Machine-learning estimates, not calculations

We ran ML-HSE on B on Hf's site next to interstitial Cr in monoclinic HfO2 (P21/c) (remark: shallow levels aren't counted) and found that its charge-state transition level (2+/+) under the CBM is 3.26 eV.
We ran surrogate HSE on As on N's site next to Y on Ga's site in wurtzite GaN (P63mc) (remark: shallow levels aren't counted) and found that its charge-state transition level (2+/+) referenced to the VBM is 0.12 eV.